Approximate values: calculated results with some random noise added.

System: a complex of a sulfur substitutional on nitrogen and a germanium substitutional on gallium (S_N–Ge_Ga) in wurtzite GaN; functional: approximate DFT-r2SCAN; E_rel (lowest found at r = 3.23 Å, q = +2, zero at the nearest pair): -0.23 eV.
According to approximate DFT-r2SCAN, the segregation energy from bulk Ge for Se substituting for Ge or Si at the Ge/Si(110) heterointerface (impurity sheet density 1.59×10¹⁴ cm⁻²) equals about 0.06 eV.
Modelling Cl migration by the interstitial mechanism in SiC (F-43m, 3C, charge +1) with approximate DFT-HSE06, one finds that the energy barrier for three-dimensional migration is about 2.02 eV.
This section concerns the 2D heterostructure MoSTe/GaSe (remark: this method failed a lab check: barrier for holes), whose valence band offset of GaSe with respect to MoSTe in approximate r2SCAN+rVV10 with HSE06 band edges is about -1.97 eV.
The segregation energy from bulk Si that approximate DFT-r2SCAN assigns to Na as an interstitial at the interface of Si0.75Ge0.25 on Si(110) (1.19×10¹⁴ per cm²) (remark: the alloy is an ordered stand-in) is 0.0 eV.
The approximate DFT-r2SCAN grain boundary segregation free energy for bromine in cobalt at 550 K is about -1.5 eV.
Estimated formation energy of a vacancy for diffusion of platinum-site molybdenum via platinum vacancies in Pt (Fm-3m, fcc) (approximate DFT-r2SCAN): 0.9 eV.
Approximate r2SCAN+rVV10 work of interfacial separation per unit area for the olivine-type BeAl2O4(100)/In(101) interface (remark: this method failed a lab check: a work of adhesion's change between two substrates): 0.96 J m⁻².
For largely disordered AgSr on HfO2, interfacial oxygen 4.5 nm⁻² (remark: a learned potential made the glass), the unrelaxed W_sep expected from approximate DFT-r2SCAN is 2.55 J m⁻².
Here the (2+/0) level's depth below the conduction band minimum for a complex of a nitrogen interstitial defect and a chlorine substitutional on carbon (N_i–Cl_C) in 4H-SiC (P6_3mc) (remark: Cl_C–N_i(+2) is lower with its parts further apart) is given by approximate DFT-HSE06 as about 1.68 eV.
For a system consisting of amorphous Ba0.7Nb0.3O1.45 on 4H-SiC (remark: a learned potential made the glass), the approximate r2SCAN with hybrid band edges valence band discontinuity (barrier for holes) is 1.3 eV.
With approximate r2SCAN+rVV10 with HSE06 band edges, the valence band offset of Si with respect to MgNb2O6 for MgNb2O6(100) (Pbcn) covered by Si(110) (Fd-3m) is 3.7 eV.
For a complex of a phosphorus antisite on the indium site and a nitrogen substitutional on phosphorus (P_In–N_P) in zinc-blende InP (F-43m), the approximate DFT-HSE06 (2+/0) level's depth below the conduction band minimum is 0.4 eV.
For the E_bind ((Ca_Ga–V_O)^- formed from Ca_Ga^- + V_O^0, energy released on pairing) of a complex of an oxygen vacancy and a calcium substitutional on gallium (V_O–Ca_Ga) in β-Ga2O3 (C2/m), approximate PBE0 yields about 0.2 eV.
Entry for Nb migration by the vacancy mechanism in Ru (P63/mmc, hcp, on Ru's site, paired with a vacancy of Ru): approximate DFT-r2SCAN formation energy of a vacancy = 3.0 eV.
System: Zr vacancy in HfZrO4 (Pc, an ordered alloy) (remark: v_Zr can rearrange into a lower defect); functional: approximate DFT-r2SCAN; (2-/4-) level relative to the valence band maximum: 0.5 eV.
Going by approximate DFT-r2SCAN, the E_rel (lowest found at r = 5.68 Å, q = 0, zero at the nearest pair) for As on Ge's site next to Ga on Ge's site in diamond-cubic Ge (Fd-3m) should be about 0.6 eV.
